Surrogate-model predictions

With estimated HSE06, we obtain for substitutional Mg on the Ge site neighboring substitutional La on the Ge site in alpha-quartz GeO2 an E_b for La(Ge)[0] + Mg(Ge)[0] ⇌ (La(Ge)-Mg(Ge))[0] (positive = bound) of 2.36 eV.